Surrogate-model predictions for materials that may not exist (not simulated directly)

[ML-r2SCAN+rVV10] AlH2Cl3 in Cmcm, (010) surface: IP = 7.56 eV
[ML-DFT-r2SCAN] BeAl2Te4 in Fd-3m, (111) surface: IP = 5.25 eV